Rough figures, taken from calculations and perturbed at random

* m-hafnia, pair made of a Sc atom occupying a Hf lattice site and a Lu atom occupying a Hf lattice site: approximate HSE06 binding energy (positive if they attract) (Lu_Hf(0) + Sc_Hf(0) → Lu_Hf–Sc_Hf(0)) 0.19 eV
* alpha-aluminum oxide (R3̄c, No. 167), pair made of H at an interstitial site and an O vacancy: approximate HSE06 binding energy (positive if they attract) (v_O(-2) + H_i(-1) → v_O–H_i(-3)) 0.46 eV
* wurtzite AlN (P63mc), Ge on Al's site next to Sc on Al's site: approximate HSE06 binding energy (positive if they attract) (Ge_Al(+1) + Sc_Al(0) → Ge_Al–Sc_Al(+1)) -0.16 eV
* zinc(II) oxide, pair made of a Zn vacancy and a N atom occupying an O lattice site: approximate HSE06 (remark: N_O–v_Zn(+3) can rearrange into a lower defect; N_O–v_Zn can rearrange into a lower defect) transition level above valence band (+3/+1) 1.09 eV
* 4H-silicon carbide, pair made of a Si vacancy and a B atom occupying a C lattice site: approximate HSE06 (remark: B_C–v_Si(0) can rearrange into a lower defect; B_C–v_Si can rearrange into a lower defect) transition level above valence band (+3/0) 0.99 eV
* HfZrO4 (Pc), N on O's site next to Y on Hf's site, an ordered alloy: approximate HSE06 transition level above valence band (0/-2) 1.99 eV
* 2H-molybdenum disulphide, pair made of a S vacancy and a Re atom occupying a Mo lattice site: approximate HSE06 (remark: the donor level of Re_Mo is probably too deep) binding energy (positive if they attract) (Re_Mo(+1) + v_S(-1) → Re_Mo–v_S(0)) 0.28 eV
* cadmium telluride, pair made of a Cd vacancy and a Cd vacancy: approximate HSE06 (remark: v_Cd–v_Cd(0) can rearrange into a lower defect; the host may rearrange around v_Cd–v_Cd(0); v_Cd–v_Cd can rearrange into a lower defect) transition level below conduction band (0/-2) 0.8 eV
* HfSiO4 (I41/amd), La on Hf's site next to Ti on Hf's site: approximate HSE06 binding energy (positive if they attract) (La_Hf(0) + Ti_Hf(0) → La_Hf–Ti_Hf(0)) 0.31 eV
* magnesia, vacancy-assisted diffusion of substitutional F on O sites, q = +3: approximate HSE06 (remark: The guest and the vacancy have formal charges of one sign, so they may repel, and be kept together only by the definition) migration barrier (in all three dimensions) 1.75 eV
* monoclinic gallium(III) oxide, pair made of a Zn atom occupying a Ga lattice site and a F atom occupying an O lattice site: approximate HSE06 transition level below conduction band (+1/0) 3.98 eV
* bixbyite indium(III) oxide, pair made of a Zr atom occupying an In lattice site and a Mo atom occupying an In lattice site: approximate HSE06 binding energy (positive if they attract) (Mo_In(+1) + Zr_In(+1) → Mo_In–Zr_In(+2)) 0.02 eV